Surrogate-model predictions

Task: estimate the ML-estimated r²SCAN+rVV10 result for the Si(100)/NbRuSb(100) interface.
Answer: work of separation 2.5 J/m²

Task: estimate the ML-estimated r²SCAN+rVV10 result for the YB₂(112̄0)/fcc Co(100) interface.
Answer: work of separation 3.1 J/m²

Task: estimate the ML-estimated r²SCAN+rVV10 result for Fd-3m YRh2(110) on F-43m CuI(110) (remark: this method failed a lab check: work of separation).
Answer: work of separation 1.7 J/m²

Task: estimate the ML-estimated r²SCAN+rVV10 result for the Te₂SO₇(110)/PbO(100) interface.
Answer: work of separation 0.3 J/m²

Task: estimate the ML-estimated r²SCAN+rVV10 result for Ag(111) on Pd₂Si(0001) (Fe2P structure) (remark: this method has passed no lab check, and failed one on pairs that react).
Answer: work of separation 2.3 J/m²

Task: estimate the ML-estimated r²SCAN+rVV10 result for Cmcm Pd3Te2(110) on I4/mmm La2O2Te(101) (remark: this method failed a lab check: work of separation).
Answer: work of separation 1 J/m²

Task: estimate the ML-estimated r²SCAN+rVV10 result for Fm-3m PaAs(100) on Fd-3m Ge(111) (remark: this method failed a lab check: work of separation).
Answer: work of separation 1.6 J/m²

Q: What does ML-estimated r²SCAN+rVV10 give for the Nb₃Se₄(101̄0)/Ge(111) interface (remark: this method failed a lab check: work of separation)?
A: The work of separation is 1.4 J/m².

Task: estimate the ML-estimated r²SCAN+rVV10 result for the Ni₃B(010)/MgTiO₃(0001) interface (remark: this method failed a lab check: work of separation).
Answer: work of separation 2.1 J/m²

Task: estimate the ML-estimated r²SCAN+rVV10 result for the InGaP₂(100) [zincblende (110)]/CaF₂(110) interface.
Answer: work of separation 0.8 J/m²

Task: estimate the ML-estimated r²SCAN+rVV10 result for the NbAs₂(001)/Mg₂Sn(110) interface (remark: this method failed a lab check: work of separation).
Answer: work of separation 1.8 J/m²

Task: estimate the ML-estimated r²SCAN+rVV10 result for the Mg₂Si(110)/BaHCl(001) interface.
Answer: work of separation 0.6 J/m²